Estimates for ideal, clean interfaces

With ML-predicted r2SCAN+rVV10, we obtain for cubic LaRu₂(110) grown on cubic Ag(111) a work of separation (WoS) of 2.4 J m-2.

Calculations on P63/mmc Zr2InN(0001) on Pm-3m MgAu(111) with ML-predicted r2SCAN+rVV10 yield a work of separation (WoS) of 3.1 J m-2.

With ML-predicted r2SCAN+rVV10, we obtain for cubic RuAl(100) grown on orthorhombic Ba₂In₂O₅(100) (remark: this method failed a lab check: work of separation) a work of separation (WoS) of 3.1 J m-2.

With ML-predicted r2SCAN+rVV10, we obtain for cubic YSb(100) grown on cubic Rh(100) a work of separation (WoS) of 3 J m-2.

With ML-predicted r2SCAN+rVV10, we obtain for cubic CuAu₃(100) grown on cubic GaN(100) (remark: this method failed a lab check: work of separation) a work of separation (WoS) of 3.1 J m-2.

Calculations on hexagonal TaB₂(101̄1) grown on hexagonal Os(0001) with ML-predicted r2SCAN+rVV10 yield a work of separation (WoS) of 4.1 J m-2.

Calculations on hexagonal YSi₂(101̄1) grown on cubic Cu(111) with ML-predicted r2SCAN+rVV10 yield a work of separation (WoS) of 2.4 J m-2.

Calculations on a Pt₃Sn(111) coating on HfC(001) with ML-predicted r2SCAN+rVV10 (remark: this method has passed no lab check, and failed one on pairs that react) yield an interfacial cleavage energy of 2.6 J m-2.

With ML-predicted r2SCAN+rVV10, we obtain for cubic Co(100) grown on monoclinic ZrTe₃(001) a work of separation (WoS) of 1.5 J m-2.

With ML-predicted r2SCAN+rVV10, we obtain for orthorhombic HfGe₂(001) grown on cubic PrPt₂(110) a work of separation (WoS) of 3 J m-2.

Calculations on orthorhombic ZnSb(100) grown on tetragonal BaMoO₄(001) with ML-predicted r2SCAN+rVV10 yield a work of separation (WoS) of 0.2 J m-2.

With ML-predicted r2SCAN+rVV10, we obtain for hexagonal MgB₂(101̄1) grown on tetragonal SrNb₄O₆(001) a work of separation (WoS) of 1.2 J m-2.

Calculations on Pm-3m LaZn(111) on F-43m Li2AgSb(110) with ML-predicted r2SCAN+rVV10 (remark: this method failed a lab check: work of separation) yield a work of separation (WoS) of 1.4 J m-2.

With ML-predicted r2SCAN+rVV10, we obtain for monoclinic Ni₃Sn₄(001) grown on cubic TmMg(100) a work of separation (WoS) of 2.9 J m-2.

Calculations on I4/mmm ZrAl3(001) on P-3m1 HfTe2(0001) with ML-predicted r2SCAN+rVV10 yield a work of separation (WoS) of 0.6 J m-2.

With ML-predicted r2SCAN+rVV10, we obtain for hexagonal Cr₂AlC(0001) grown on cubic LaB₆(111) a work of separation (WoS) of 4.1 J m-2.

With ML-predicted r2SCAN+rVV10, we obtain for cubic K(100) grown on cubic ScAl₃(100) a work of separation (WoS) of 0.8 J m-2.

With ML-predicted r2SCAN+rVV10, we obtain for cubic TiC(100) grown on tetragonal CdSnAs₂(100) (remark: this method failed a lab check: work of separation) a work of separation (WoS) of 1 J m-2.

Calculations on a Be(0001) coating on LiYF₄(101) with ML-predicted r2SCAN+rVV10 (remark: this method failed a lab check: a work of adhesion's change between two substrates) yield an interfacial cleavage energy of 0.5 J m-2.

Calculations on a Ru(0001) coating on CaWO₄(112) with ML-predicted r2SCAN+rVV10 (remark: this method failed a lab check: a work of adhesion's change between two substrates) yield an interfacial cleavage energy of 0.9 J m-2.

With ML-predicted r2SCAN+rVV10, we obtain for tetragonal Nb₃Si₂(110) grown on tetragonal NbP(101) a work of separation (WoS) of 4.2 J m-2.

With ML-predicted r2SCAN+rVV10, we obtain for tetragonal Nb₄O₅(100) grown on tetragonal FeNi(101) a work of separation (WoS) of 3.2 J m-2.

Calculations on P-3m1 Ni2In3(0001) on Pnnm Bi2O2S(110) with ML-predicted r2SCAN+rVV10 (remark: this method failed a lab check: work of separation) yield a work of separation (WoS) of 0.7 J m-2.

With ML-predicted r2SCAN+rVV10, we obtain for hexagonal AlN(0001)B grown on trigonal La₂O₂S(0001) a work of separation (WoS) of 1.6 J m-2.